Neural-network predictions (not first-principles results).

[ML-r2SCAN] SrLa4Sn2Pd [No. 174]: interband part of Im ε(ω) at a photon energy of 0.75 eV = 31.8